Surrogate-model predictions (not calculations):

cubic AlAs(110) on a cubic InP(110) substrate, coincidence cell 2 by ML-r2SCAN+rVV10 with HSE06 band edges → valence-band offset (film minus the substrate) -0.1 eV